Predictions of a model fitted to DFT for materials that may not exist (not calculations)

Task: estimate the ML-r2SCAN+rVV10 with HSE06 band edges result for R3m NiS(02-21) on P21/c IrF3(10-1) (remark: this method failed a lab check).
Answer: electron barrier 2.23 eV

Q: What does ML-r2SCAN with HSE06's shift give for a-Hf31.1Al8.8O29.4N30.6 (remark: a learned potential made the glass; this method failed a lab check)?
A: The estimated Tauc gap is 3.35 eV.

Q: What does ML-r2SCAN+rVV10 give for Rh (001) deposited on Ni2Si (210) (remark: this method failed a lab check)?
A: The work of separation is 4.71 J/m².

Q: What does ML-r2SCAN+rVV10 with HSE06 band edges give for a rhombohedral Ni3S2 (01-12)/rhombohedral B6P (0001) Schottky contact (remark: this method failed a lab check)?
A: The electron barrier is 1.44 eV.